Surrogate-model predictions

crystal & functional & remark & result \\
\hline
Pm3̄m TiIr₃ (100)/Pna2₁ BiInO₃ (110) interface & ML-estimated r2SCAN+rVV10 & this method failed a lab check: work of separation & ideal work of separation (W_sep) 1.7 J m⁻² \\
P6₃/mmc Ti₃Al (101̄0)/Fm3̄m Rb₂S (111) interface & ML-estimated r2SCAN+rVV10 & this method failed a lab check: work of separation & ideal work of separation (W_sep) 1.06 J m⁻² \\
Fd3̄m TiW (100) [bcc (100)]/Fddd TiSi₂ (111) interface & ML-estimated r2SCAN+rVV10 & - & ideal work of separation (W_sep) 4.01 J m⁻² \\
Pbcn W₂C (111)/P4₁32 Mo₃Al₂C (100) interface & ML-estimated r2SCAN+rVV10 & - & ideal work of separation (W_sep) 5.37 J m⁻² \\
Fm3̄m Al (100)/Fm3̄m NdN (100) interface & ML-estimated r2SCAN+rVV10 & this method failed a lab check: work of separation & ideal work of separation (W_sep) 1.3 J m⁻² \\
Cmcm HfGe₂ (021)/P6/mmm YGa₂ (112̄0) interface & ML-estimated r2SCAN+rVV10 & - & ideal work of separation (W_sep) 2.05 J m⁻² \\
Fm-3m Li3Sb(111) on P-3m1 MgAl2C2(0001) & ML-estimated r2SCAN+rVV10 & - & ideal work of separation (W_sep) 0.91 J m⁻² \\
P6₃/mcm Hf₅Ge₃ (101̄0)/Fm3̄m MgSe (100) interface & ML-estimated r2SCAN+rVV10 & this method failed a lab check: work of separation & ideal work of separation (W_sep) 1.74 J m⁻² \\
Pa3̄ PdAs₂ (100)/Im3̄m Cr (100) interface & ML-estimated r2SCAN+rVV10 & - & ideal work of separation (W_sep) 3.07 J m⁻² \\
Fm-3m Na2Se(110) on Fm-3m K2Se(110) & ML-estimated r2SCAN+rVV10 & - & ideal work of separation (W_sep) 0.38 J m⁻² \\
R3̄ Mo₃Te₄ (101̄1)/Fm3̄m Ir (100) interface & ML-estimated r2SCAN+rVV10 & - & ideal work of separation (W_sep) 2.19 J m⁻² \\
P6₃/mmc Sr (0001)/Fddd Ag₂SO₄ (001) interface & ML-estimated r2SCAN+rVV10 & this method failed a lab check: work of separation & ideal work of separation (W_sep) 1.79 J m⁻² \\
Sr (111) on top of Ni₂B (112) & ML-estimated r2SCAN+rVV10 & this method has passed no lab check, and failed one on pairs that react & separation work 2.64 J m⁻² \\
P6/mmm ThIr5(0001) on Fd-3m YRh2(111) & ML-estimated r2SCAN+rVV10 & - & ideal work of separation (W_sep) 5.86 J m⁻² \\
Pnma PdSi (011)/I4/mcm AgAuF₄ (100) interface & ML-estimated r2SCAN+rVV10 & this method failed a lab check: work of separation & ideal work of separation (W_sep) 2.78 J m⁻² \\
I4/mmm Bi₂O₂Se (112)/I4/m Ga₂Te₅ (100) interface & ML-estimated r2SCAN+rVV10 & - & ideal work of separation (W_sep) 0.37 J m⁻² \\